formula  space group  theory  valence spin splitting coefficient α [eV Å]
C7H4AgBrO3  P21/c  ML-r2SCAN with spin–orbit coupling  0.0000
Zr4Ti2Br9Cl3  Pmn21  ML-r2SCAN with spin–orbit coupling  0.0938
RbGaHfCl6  P-31c  ML-r2SCAN with spin–orbit coupling  0.0000
C17H21BrO  P21  ML-r2SCAN with spin–orbit coupling  0.0762
(HXe)(CN)  R3m  ML-r2SCAN with spin–orbit coupling  0.1748
BaPb2H2(CO3)2  R-3m  ML-r2SCAN with spin–orbit coupling  0.0000
Ag2MgSiTe4  I-4  ML-r2SCAN with spin–orbit coupling  0.3370
bismuth gallium zirconium oxide (Bi3Ga5ZrO14)  P321  ML-r2SCAN with spin–orbit coupling  0.1203
La3O3Te  R-3  ML-r2SCAN with spin–orbit coupling  0.0000
C9H17SrO3  P-1  ML-r2SCAN with spin–orbit coupling  0.0000
Na3CaClF4  Pna2_1  ML-r2SCAN with spin–orbit coupling  0.0531
rubidium cerium bismuth sulfide (RbCeBiS4)  Cmce  ML-r2SCAN with spin–orbit coupling  0.0000
Li2Cd3Cl8  R-3m  ML-r2SCAN with spin–orbit coupling  0.0000
BaGa2TeO6  C2/c  ML-r2SCAN with spin–orbit coupling  0.0000
LaAgTeS  R-3m  ML-r2SCAN with spin–orbit coupling  0.0000
ZnB2S4  Fd-3m  ML-r2SCAN with spin–orbit coupling  0.0000
Rb4(H3AsO4)(HSO4)2(SO4)  P-1  ML-r2SCAN with spin–orbit coupling  0.0000
Ce(PO4)Cl  C2/m  ML-r2SCAN with spin–orbit coupling  0.0000
bismuth silver gallium selenide (BiAg2GaSe4)  I-42m  ML-r2SCAN with spin–orbit coupling  0.3879
CdGa2SeS3  P1  ML-r2SCAN with spin–orbit coupling  0.1103
Zn2GaAsO6  C2/c  ML-r2SCAN with spin–orbit coupling  0.0000
Rb3Ca2PaO6  C2/m  ML-r2SCAN with spin–orbit coupling  0.0000
rubidium bismuth fluoride (RbBiF4)  Pbam  ML-r2SCAN with spin–orbit coupling  0.0000
ScMn3Sn2Te6S2  P2_1  ML-r2SCAN with spin–orbit coupling  0.3556
MoSbOF9  P2_1/c  ML-r2SCAN with spin–orbit coupling  0.0000
C15H10BrClO3  P-1  ML-r2SCAN with spin–orbit coupling  0.0000
sodium lithium indium phosphide (Na2LiInP2)  Cmce  ML-r2SCAN with spin–orbit coupling  0.0000
sodium tantalum chromium oxide (Na7Ta3CrO14)  P2_1/c  ML-r2SCAN with spin–orbit coupling  0.0000
MgAl2Tl2Te5  P21/c  ML-r2SCAN with spin–orbit coupling  0.0000
radium magnesium cadmium antimonide (Ra8Mg35Cd5Sb32)  P3  ML-r2SCAN with spin–orbit coupling  0.1514
praseodymium aluminum fluoride (PrAlF6)  Fm-3m  ML-r2SCAN with spin–orbit coupling  0.0000
Na4SiSe4  P4_2/nmc  ML-r2SCAN with spin–orbit coupling  0.0000